| compound | symmetry | method | result |
|---|---|---|---|
| AgCuGa2O4 | P-6m2 | ML-DFT (r2SCAN) | effective mass of holes 2.85 m_0 |
| Sr2CaSi2O7 | P21 | ML-DFT (r2SCAN) | effective mass of holes 6.8 m_0 |
| Bi(SH)Se | Cm | ML-r2SCAN+rVV10 | effective mass of holes 0.63 m_0 |
| CsNaMg8Sb2Te6 | P-3m1 | ML-r2SCAN+rVV10 | effective mass of holes 0.85 m_0 |
| C13H15FO2 | Cmcm | ML-r2SCAN+rVV10 | effective mass of holes 7.6 m_0 |
| LiTl3S2 | P-1 | ML-r2SCAN+rVV10 | effective mass of holes 0.88 m_0 |
| ZnGa2TeS3 | P1 | ML-HSE06 with spin-orbit coupling where it matters, averaged at 300 K, over all directions | average hole effective mass (HSE06) 0.68 m_0 |
| Dy2SiI2 | R-3m | an ML model of a calculation of effective masses (r2SCAN on HSE06+D3's structure, without spin-orbit coupling) | average hole effective mass 0.79 m_0 |
| MnSiS3 | P21/c | ML-r2SCAN+rVV10 | effective mass of holes 5.1 m_0 |
| Os4Te3Se2S3 | R3 | ML-r2SCAN+rVV10 | effective mass of holes 1.17 m_0 |
| Ag2Cd3SiSe6 | Cc | ML-r2SCAN+rVV10 | effective mass of holes 1.05 m_0 |
| ScI2Cl | C2/m | ML-r2SCAN+rVV10 | effective mass of holes 0.99 m_0 |
| AuGaSiO5 | C2/m | ML-DFT (r2SCAN) | effective mass of holes 2.63 m_0 |
| Al2VO(BO3)2 | R32 | ML-r2SCAN+U | effective mass of holes 23.6 m_0 |
| RbTaH6 | F-43m | ML-r2SCAN+rVV10 | effective mass of holes 1.89 m_0 |
| K6CrCl8 | R-3 | ML-r2SCAN+U | effective mass of holes 33 m_0 |
| Ba2Na7VGeO10 | R3m | ML-DFT (r2SCAN) | effective mass of holes 10.1 m_0 |
| Na3V5O14 | I4/mmm | ML-r2SCAN+rVV10 | effective mass of holes 4.8 m_0 |
| Rb2UZrO6 | Fm-3m | ML-DFT (r2SCAN) | effective mass of holes 1.94 m_0 |
| C8H24Ge2InP | P-1 | ML-r2SCAN+rVV10 | effective mass of holes 8.3 m_0 |
| Fr2RbYF6 | P21 | ML-DFT (r2SCAN) | effective mass of holes 13.5 m_0 |
| Ni3Sb4O6F6 | R3 | ML-r2SCAN+U | effective mass of holes 10.7 m_0 |
| BaTc(PaO4)2 | C2/m | ML-DFT (r2SCAN) | effective mass of holes 6.7 m_0 |
| zinc orthoperiodate | P1 | ML-DFT (r2SCAN) | effective mass of holes 5.6 m_0 |
| LiGeS2 | P-1 | ML-DFT (r2SCAN) | effective mass of holes 1.22 m_0 |
| C13H14I2 | P-1 | ML-r2SCAN+rVV10 | effective mass of holes 4.7 m_0 |
| K3Y5Rh2Se6O30 | R-3 | ML-DFT (r2SCAN) | effective mass of holes 17.8 m_0 |
| Ba5ZrN4F2 | Amm2 | ML-DFT (r2SCAN) | effective mass of holes 1.32 m_0 |
| C5H4 | Cm | ML-r2SCAN, averaged at 300 K, over all directions | average hole effective mass 4.0 m_0 |
| Cu2CdGeTeS3 | Cm | ML-DFT (r2SCAN) | effective mass of holes 0.71 m_0 |
| Y9As2S2O13 | C2 | ML-DFT (r2SCAN) | effective mass of holes 2.63 m_0 |
| FeAsO3 | P21/c | ML-r2SCAN+rVV10 | effective mass of holes 11.5 m_0 |